Machine-learning estimates, not calculations

film of NaYS2(10-14) on Sr3Sn2O7(100) / surrogate r2SCAN+rVV10 / W_sep: 1.5 J m-2
film of TiCoSb(100) on LiI(100) / surrogate r2SCAN+rVV10 / W_sep: 1.1 J m-2